Estimates from a network trained on simulations:

Task: estimate the ML-r2SCAN+rVV10 result for monoclinic Ba$_{3}$Th$_{2}$ZrAs$_{6}$ (#12).
Answer: formation energy -1.50 eV per atom

Task: estimate the ML-HSE06 + spin-orbit coupling result for an In$_{0.5625}$Ga$_{0.4375}$As$_{0.25}$P$_{0.75}$/Al$_{0.0625}$Ga$_{0.9375}$As$_{0.875}$Sb$_{0.125}$ heterostructure (substrate: GaAs(001)) (remark: this method failed a lab check).
Answer: hole barrier from the first layer into the second -0.43 eV